# Neural-network predictions for real and hypothetical materials (not calculations)

Crystal	Symmetry	Case	Method	Formation energy [eV]
monoclinic Na8P3N21	C2/m, #12	neutral nitrogen monovacancy (VN), nitrogen-rich environment	ML-DFT (r2SCAN)	0.65
triclinic Ba4Sc7HfZr4SbS23	P1, #1	neutral sulfur monovacancy (VS), sulfur-rich environment	ML-r²SCAN+rVV10	4.28
monoclinic Ge6Sb4As2S21	Cm, #8	neutral arsenic monovacancy (VAs), arsenic-rich environment	ML-r²SCAN+rVV10	1.70
monoclinic Zr2Te3 (zirconium telluride)	C2/m, #12	neutral tellurium monovacancy (VTe), tellurium-rich environment	ML-r²SCAN+rVV10	3.46
Ca2Zr7O16	R-3	neutral O vacancy, O-rich	ML-DFT (r2SCAN)	6.21
Lu2SiGeO7	Cc	neutral Lu vacancy, Lu-rich	ML-DFT (r2SCAN)	14.80
monoclinic CdTi3O7 (cadmium titanium oxide)	P21/m, #11	neutral cadmium monovacancy (VCd), cadmium-rich environment	ML-DFT (r2SCAN)	5.35
orthorhombic ZnCrC2 (zinc chromium carbide)	Pna21, #33	neutral chromium monovacancy (VCr), chromium-rich environment	ML-DFT (r2SCAN)	3.75